an ML model of a learned potential predicts that a-Si0.57Al0.29La0.14OxNy (N/(N+O) = 0.35) has a volumetric mass density of 3.42 g cm⁻³.
ML-r2SCAN meta-GGA predicts that the (111) face of CdS (F-43m) (from the bulk band edges) has an IP of 6.03 eV.
ML-r2SCAN meta-GGA gives crystalline Au3Cu on a ZrO2 substrate (remark: a learned potential made the glass; this method failed a lab check) an effective work function of 4.76 eV.
ML-r²SCAN on a learned potential's paths predicts that Cu migration by the vacancy mechanism in Cu (Fm-3m) (path: the easiest) has a barrier height for migration of 0.80 eV.
ML-r²SCAN+rVV10 gives a-Ge0.61Zn0.39O1.61 (remark: a learned potential made the glass) an elastic modulus (E) of 71 GPa.
ML-r2SCAN meta-GGA gives the Ga–Y exchange defect in Ga4O9Y2 (Pbam) (charge: 0) a formation energy of a close antisite pair of 2.10 eV.
ML-r²SCAN+rVV10 with HSE06 band edges gives Sr2ZnN2 (001) grown on TiO2 (112) [I41/amd] a valence band offset Ev(Sr2ZnN2) − Ev(TiO2) of 3.00 eV.
ML-r2SCAN meta-GGA gives N3Pt2Ti5 (R-3m) a shear modulus μ of 107 GPa.
ML-r2SCAN meta-GGA predicts that a-Al0.4Y0.31Si0.19Ti0.1O1.645 (remark: a learned potential made the glass) has a predicted energy gap including band tails of 3.49 eV.
ML-r2SCAN meta-GGA predicts that Au4In6Sr (P-6m2) has an ωp of 4.91 eV.
ML-HSE06 hybrid DFT gives a substitutional lanthanum impurity at the mercury site (La_Hg) in Cd2HgSe3 (Cc) (remark: further charges may be stable) a (+1/0) thermodynamic transition level above the valence band edge of 0.93 eV.
ML-r2SCAN meta-GGA gives CaO5Sr4 (I-4) a predicted band gap Eg of 3.59 eV.
ML-r²SCAN+rVV10 gives Sc3GeSe2 (Fddd) a bulk modulus K of 86 GPa.
ML-r2SCAN meta-GGA predicts that CuPd2Pt2 (R-3m) has a predicted band gap Eg of 0.00 eV.
an ML model of the study of adsorption in HSE06 (starting from r²SCAN's structures) predicts that the (001) face of Cu3Sb2 (Immm) has a HSE06-calculated hydrogen adsorption energy ΔE_H of 0.34 eV.
ML-r2SCAN meta-GGA gives CsS6SbTe2 (P21) a bulk modulus K of 12.3 GPa.